Estimates, from a fitted model

ML-estimated band gap [electronvolts]
Ag<sub>2</sub>Rb<sub>2</sub>S<sub>4</sub>V: 1.9
In<sub>0.03</sub>GePb<sub>0.97</sub>Se<sub>3</sub>: 1.5
Ti2AgH4O2N3: 2.6
Ba3Nb2Zn3SO14 (P321): 3.7
TaCu<sub>3</sub>S<sub>3.98</sub>O<sub>0.02</sub> (P-43m, No. 215): 2.8
SbV3(PbO4)3: 2.6
Ba<sub>0.3</sub>Pb<sub>0.7</sub>I<sub>2</sub>: 2.7
Nd<sub>3</sub>Ta<sub>4</sub>AgO<sub>15</sub>: 4.0
Na<sub>2</sub>BeGeS<sub>4</sub>: 3.6
Li<sub>0.7</sub>Na<sub>0.3</sub>EuAsS<sub>3</sub> (P2<sub>1</sub>/c, No. 14): 1.7
K0.03Na0.97InI4O12: 4.2
ZnW<sub>0.4</sub>Mo<sub>0.6</sub>O<sub>4</sub>: 3.5
K<sub>2</sub>S<sub>4</sub>Se: 2.3
K<sub>0.1</sub>Cs<sub>3.9</sub>Cu<sub>3</sub>Bi<sub>9</sub>S<sub>17</sub>: 0.63
PrAsS: 1.0
RbZr<sub>1.03</sub>Mo<sub>0.97</sub>O<sub>6</sub>: 3.2